ML estimates:

HfSi(210) surface in Pnma by an ML model of the study of adsorption in HSE06 (starting from r2SCAN's structures) → HSE06 adsorption energy of Cl -1.6 eV
ZnxMg1−xS (x = 0.25)–In0.4375Ga0.5625As0.0625P0.9375 heterointerface (substrate: GaAs(001)) by ML-HSE06 + SOC (remark: this method failed a lab check) → VBO (Zn0.25Mg0.75S relative to In0.4375Ga0.5625As0.0625P0.9375) -1.8 eV
In4Ga2C3 in P4/mmm by ML-r2SCAN (remark: without LO-TO splitting) → highest-frequency Γ mode without LO–TO splitting 1008 1/cm
Cs2NaCeCl6 in Imm2 by ML-HSE06 → estimated E_gap 4.6 eV
YIn3/4H-SiC(000-1) interface by ML-r2SCAN → areal energy density of the interface 1.5 J/m²
C6H4Cl3CsN2S3(010) surface in P21/m, from the bulk band edges by ML-HSE06 → VBM depth below vacuum 5.7 eV
K8NbPbAs5 in C2/c, temperature: 300 by ML-r2SCAN+rVV10 → average lattice thermal conductivity κL at 300 K without isotope scattering (Boltzmann transport equation, r2SCAN) 0.5 W/(m·K)
amorphous As24S37Si39 by ML-r2SCAN+rVV10 (remark: a learned potential made the glass) → Young's modulus 26 GPa